Approximate values: calculated results with some random noise added.

Estimated ΦBn for a Hf2Ga3/GaN(10-10) stack (remark: this method failed its lab check) (approximate r2SCAN with HSE06 band edges): about 0.83 eV.
In this work, the ΦBn for the NiB(110) [Cmcm]/Y2Ti2O7(110) [Fd-3m] contact (remark: this method failed a lab check: a barrier's change between two metals on one substrate) at the approximate r2SCAN+rVV10 with HSE06 band edges level is 0.76 eV.
The ΦBn that approximate r2SCAN with HSE06 band edges assigns to an Ir/GaN(0001) stack (remark: this method failed its lab check) is about 2.25 eV.
For the PrHg(100) [Pm-3m]/Cu2ZnSnS4(100) [I-4] contact (remark: this method failed a lab check: a barrier's change between two metals on one substrate; 4f levels left out), the ΦBn at the approximate r2SCAN+rVV10 with HSE06 band edges level of theory is about 0.14 eV.
The value we adopt for the approximate r2SCAN+rVV10 with HSE06 band edges ΦBn of NaF(001) with a Ni(001) overlayer is 2.97 eV.
Note on the HfSi(001) [Pnma]/CeO2(111) [Fm-3m] contact (remark: this method failed a lab check: a barrier's change between two metals on one substrate): ΦBn with approximate r2SCAN+rVV10 with HSE06 band edges is 0.86 eV.
Approximate r2SCAN+rVV10 with HSE06 band edges predicts the ΦBn for ZnGa2O4(001) with a Pd(001) overlayer to be about 1.46 eV.
Note that the approximate r2SCAN with HSE06 band edges ΦBn for a ZrW2/ZnO(000-1) stack (remark: this method failed its lab check) is 0.4 eV.
As for Fm-3m ScSe(100) on Cmcm Gd3NbO7(010) (remark: this method failed a lab check: a barrier's change between two metals on one substrate; 4f levels left out), the ΦBn with approximate r2SCAN+rVV10 with HSE06 band edges comes out at 0.89 eV.
The short answer is that the approximate r2SCAN+rVV10 with HSE06 band edges ΦBn for the TiGe2(111) [Fddd]/NaInS2(10-14) [R-3m] contact (remark: this method failed a lab check: a barrier's change between two metals on one substrate) is about 0.75 eV.
